Surrogate-model predictions

Formula & Functional & Remark & Ideal work of separation [J/m²] \\
\hline
trigonal La2O3 (0001) with a V3Sb (111) overlayer & surrogate r2SCAN+rVV10 & this method failed a lab check: work of separation & 2.63 \\